Surrogate-model predictions

hexagonal SrAgP (10-14)/orthorhombic Te2SO7 (010) interface
functional: surrogate r2SCAN+rVV10
work of separation W_sep: 1 J/m^2

Fd-3m ZnAl2O4(110) on F-43m NbFeSb(110)
functional: surrogate r2SCAN+rVV10
work of separation W_sep: 2.06 J/m^2

cubic TbHg (100)/tetragonal dicobalt boride (110) interface
functional: surrogate r2SCAN+rVV10
work of separation W_sep: 4.16 J/m^2

rhombohedral nickel subsulfide (01-12)/cubic strontium titanate (110) interface
functional: surrogate r2SCAN+rVV10
remark: this method failed a lab check: work of separation
work of separation W_sep: 1.6 J/m^2